Machine-learning estimates, not calculations

formula  space group  system  method  result
beta-Si3N4  P63/m  v_N-v_Si complex  ML-predicted HSE06  binding energy (positive if they attract) (v_N(+1) + v_Si(0) → v_N–v_Si(+1)) 3.35 eV
cubic Sc2O3  -  Mg_Sc-Ti_Sc complex  ML-HSE06  binding energy (positive if they attract) (Mg_Sc(-1) + Ti_Sc(0) → Mg_Sc–Ti_Sc(-1)) 0.06 eV
HfO2  P21/c  vanadium migration by the interstitial mechanism, monoclinic, charge +2  ML-HSE06  migration barrier 2.99 eV
4H-SiC  -  C_Si-Na_i complex  estimated HSE06  binding energy (positive if they attract) (C_Si(0) + Na_i(+1) + 2 e⁻ → C_Si–Na_i(-1)) 0.67 eV